melt-quenched amorphous C0.53H0.4Si0.07 (density 2.166 g/cm³); ML-r²SCAN+rVV10 (remark: a learned potential made the glass; the potential biases the coordination); average coordination number 3.6
a-B15Cu3Fe70Mo12; ML-r2SCAN meta-GGA (remark: a learned potential made the glass); average coordination number 12.3
a-B30Co55Fe6P9; ML-r2SCAN meta-GGA (remark: a learned potential made the glass); average coordination number 11.4
melt-quenched amorphous As22Ga25S46Se7; ML-r²SCAN+rVV10 (remark: a learned potential made the glass); average coordination number 2.9
a-B9Co16Ti75; ML-r2SCAN meta-GGA (remark: a learned potential made the glass); average coordination number 12.2
amorphous Nb65B16Co11Hf8; ML-r2SCAN meta-GGA (remark: a learned potential made the glass); average coordination number 12.2
melt-quenched amorphous S44Se5Ta31Te20; ML-r²SCAN+rVV10 (remark: a learned potential made the glass); average coordination number 4.9
amorphous B52N34Si14 at 2.027 g/cm³; ML-r²SCAN+rVV10 (remark: a learned potential made the glass; the potential biases the coordination); average coordination number 3.5
melt-quenched amorphous H0.58N0.42 (density 2.911 g/cm³); ML-r²SCAN+rVV10 (remark: a learned potential made the glass; the potential biases the coordination); average coordination number 4.2
melt-quenched amorphous As15Se16Si44Te25; ML-r²SCAN+rVV10 (remark: a learned potential made the glass); average coordination number 3.0
melt-quenched amorphous As8S39Te53; ML-r²SCAN+rVV10 (remark: a learned potential made the glass); average coordination number 2.2
melt-quenched amorphous N39O5Si56 (density 2.589 g/cm³); ML-r²SCAN+rVV10 (remark: a learned potential made the glass; the potential biases the coordination); average coordination number 3.5
melt-quenched amorphous B35Ge15Te50; ML-r²SCAN+rVV10 (remark: a learned potential made the glass); average coordination number 3.6
a-Al9Co33Fe27P31; ML-r2SCAN meta-GGA (remark: a learned potential made the glass); average coordination number 11.1
a-Co53Fe20Nb16Ta11; ML-r2SCAN meta-GGA (remark: a learned potential made the glass); average coordination number 12.6
melt-quenched amorphous Al16La9Si75; ML-r2SCAN meta-GGA (remark: a learned potential made the glass); average coordination number 7.3
melt-quenched amorphous Ge11P19Sb9Se61; ML-r²SCAN+rVV10 (remark: a learned potential made the glass); average coordination number 2.5
amorphous Ge36Zn23Se41; ML-r²SCAN+rVV10 (remark: a learned potential made the glass); average coordination number 3.6
melt-quenched amorphous As26Se26Te48; ML-r²SCAN+rVV10 (remark: a learned potential made the glass); average coordination number 2.3
melt-quenched amorphous Ge10Sb6Te84; ML-r²SCAN+rVV10 (remark: a learned potential made the glass); average coordination number 2.4
amorphous Fe76Hf17Si7; ML-r2SCAN meta-GGA (remark: a learned potential made the glass); average coordination number 12.5
a-B16Fe67Si17; ML-r2SCAN meta-GGA (remark: a learned potential made the glass); average coordination number 12.0
a-B5Co16Fe69Zr10; ML-r2SCAN meta-GGA (remark: a learned potential made the glass); average coordination number 12.5
amorphous Fe64P25Si11; ML-r2SCAN meta-GGA (remark: a learned potential made the glass); average coordination number 11.3